1. HfGe2 contact on GaN(0001): ML-r2SCAN interface energy 0.56 J/m²
2. FeSn contact on Si(110), with segregated Zn: ML-r2SCAN interface energy 1.27 J/m²
3. Os contact on BAs(001): ML-r2SCAN interface energy 2.04 J/m²
4. WRh3 contact on InP(001): ML-r2SCAN interface energy 0.16 J/m²
5. Zr2Pd contact on InAlP2(110): ML-r2SCAN interface energy -0.47 J/m²
6. VPt contact on Cd2SeTe(001): ML-r2SCAN interface energy 1.04 J/m²
7. V3Pt contact on AlGaAs2(001): ML-r2SCAN interface energy 1.03 J/m²
8. CrSi contact on SiGe(001): ML-r2SCAN interface energy 1.73 J/m²
9. CaAl2 contact on Si(110), with segregated Mo: ML-r2SCAN interface energy 0.58 J/m²
10. Mg2Er on SiGe(001): ML-r2SCAN interface energy -0.58 J/m²
11. CaGe on InP(110): ML-r2SCAN interface energy -0.23 J/m²
12. Rh2Sb contact on AlGaN2(000-1): ML-r2SCAN interface energy 2.14 J/m²
13. Sc2Pt contact on Ga2AsSb(110): ML-r2SCAN interface energy -0.33 J/m²
14. NiAl contact on InGaP2(001): ML-r2SCAN interface energy 1.06 J/m²
15. ErS contact on Si(001): ML-r2SCAN interface energy 0.74 J/m²
16. Co contact on c-BN(110): ML-r2SCAN interface energy 4.53 J/m²
17. V5Si3 on Cd2SeTe(001): ML-r2SCAN interface energy 1.33 J/m²
18. VAu2 contact on H-terminated diamond(001): ML-r2SCAN interface energy 1.12 J/m²
19. YGa contact on SiGe(001): ML-r2SCAN interface energy -0.15 J/m²
20. YAs contact on AlN(0001): ML-r2SCAN interface energy 1.94 J/m²
21. TiRh3 contact on InAs(110): ML-r2SCAN interface energy 0.59 J/m²
22. TiB2 contact on AlGaSb2(110): ML-r2SCAN interface energy 2.01 J/m²
23. ZrSi contact on ZnO(10-10): ML-r2SCAN interface energy -0.88 J/m²
24. PdSn contact on GaN(0001): ML-r2SCAN interface energy 1.66 J/m²